Surrogate-model predictions

[ML-r2SCAN+rVV10] film of Mo2B (001) [I4/mcm] on Ir3Ge7 (100) [Im-3m]: work of separation = 3.6 J/m²
[ML-r2SCAN+rVV10] film of SrRuO3 (010) [Pnma] on Mg3Sb2 (0001) [P-3m1] (remark: this method failed a lab check: work of separation): work of separation = 2.6 J/m²
[ML-r2SCAN+rVV10] film of V3B2 (201) [P4/mbm] on SiO2 (01-11) [P3221] (remark: this method failed a lab check: work of separation): work of separation = 2.4 J/m²
[ML-r2SCAN+rVV10] film of Ru (0001) [P63/mmc] on YNi2 (111) [Fd-3m]: work of separation = 3.8 J/m²